Machine-learning estimates, not calculations

α-Al2O3, nearest-neighbour configuration of an interstitial Be atom and interstitial Cu by ML-predicted HSE06 => complex binding energy with E_F at the valence band's top -1.67 eV
zinc-blende InP, complex of substitutional boron on the indium sublattice and rhenium replacing an indium atom by ML-HSE06 => fixed-charge binding energy for B_In(0) + Re_In(+2) → B_In–Re_In(+2) 0.04 eV